1. Ni$_5$GaBi (P4/mmm): ML-r²SCAN enthalpy of formation 0.0 eV atom⁻¹
2. Ta$_4$Al$_3$ (P6/mmm): ML-r²SCAN enthalpy of formation -0.3 eV atom⁻¹